Machine-learning estimates, not calculations

Crystal; Method; Work of separation per unit area [J/m²]
P63/mmc Ti3SiC2(0001) on Fd-3m Fe3O4(111); ML-predicted r2SCAN+rVV10; 4.41